Surrogate-model predictions

Task: estimate the ML-estimated DFT-HSE06 result for a pair made of a Be-for-Si substitution and the vanadium interstitial in β-Si3N4.
Answer: binding energy (positive if they attract) (between neutral defects) 7.51 eV

Q: What does estimated HSE06 give for Hf on the Al sublattice adjacent to the Lu-on-Al substitution in α-Al2O3 in R-3c?
A: The binding energy (positive if they attract) (Fermi level at the valence band's top) is -0.13 eV.

Task: estimate the ML-HSE06 result for a complex of Ga on the O sublattice and C on the O sublattice at nearest-neighbour separation in β-Ga2O3.
Answer: binding energy (positive if they attract) (C_O(0) + Ga_O(0) → C_O–Ga_O(0)) 2.01 eV

Q: What does ML-HSE06 give for a single Ca atom replacing In next to a single In vacancy in bixbyite In2O3 in Ia-3?
A: The pair binding energy (Ca_In(-1) + v_In(-3) → Ca_In–v_In(-4)) is -0.97 eV.

Q: What does surrogate HSE06 give for Ga on C's site next to O on C's site in diamond?
A: The binding energy with the Fermi level at mid-gap is 3.64 eV.

Q: What does estimated HSE06 give for the first-neighbour pair formed by Nb at a site normally held by Ge and Pd substituting for Ge in germanium?
A: The pair binding energy (Nb_Ge(+1) + Pd_Ge(-2) → Nb_Ge–Pd_Ge(-1)) is 1.07 eV.

Task: estimate the estimated HSE06 result for substitutional Nb on the Ti site adjacent to one Na atom in place of a host Ti atom in anatase TiO2.
Answer: charge-conserving binding energy for Na_Ti(0) + Nb_Ti(+1) → Na_Ti–Nb_Ti(+1) 0.11 eV

Q: What does estimated HSE06 give for La in place of one Ga atom next to Mg in place of one In atom in InGaZnO4 in P2/m (an ordered alloy)?
A: The E_B (neutral) is 0.41 eV.

Task: estimate the estimated HSE06 result for Sn substituting for In and Ga at a site normally held by P side by side in zinc-blende InP.
Answer: binding energy of the neutral pair 1.31 eV

Task: estimate the estimated HSE06 result for a nearest-neighbor pair of a Na atom at an interstitial site and N on the O site in wurtzite ZnO.
Answer: equilibrium binding energy at the conduction band's bottom 0.67 eV

Task: estimate the ML-predicted HSE06 result for S on O's site next to Si on Al's site in rhombohedral LaAlO3 in R-3c.
Answer: defect-pair binding energy for S_O(+2) + Si_Al(+1) → S_O–Si_Al(+3) -0.16 eV

Task: estimate the estimated HSE06 result for Ge on Ga's site next to Zr on Ga's site in zinc-blende GaAs in F-43m.
Answer: binding energy with the Fermi level at the valence band's top -0.27 eV

Task: estimate the surrogate HSE06 result for the Si-on-Ga substitution paired with Li at an interstitial site at nearest-neighbour distance in wurtzite GaN.
Answer: charge-neutral pair binding energy -0.5 eV

Task: estimate the ML-predicted HSE06 result for Sr on Hf's site next to interstitial vanadium (V, which isn't a vacancy) in monoclinic HfO2 in P21/c.
Answer: association energy (Fermi level at the host's own trapped hole's level, positive means attraction) -0.35 eV

Q: What does estimated HSE06 give for an O atom at an interstitial site beside Au in place of one Si atom in 4H-SiC in P63mc?
A: The pair binding energy (Au_Si(-2) + O_i(0) → Au_Si–O_i(-2)) is 0.72 eV.

Task: estimate the surrogate HSE06 result for F at a site normally held by S as a nearest neighbour of a single Na atom replacing Zn in cubic ZnS.
Answer: binding energy (positive if they attract) (Fermi level at the valence band's top) 1.37 eV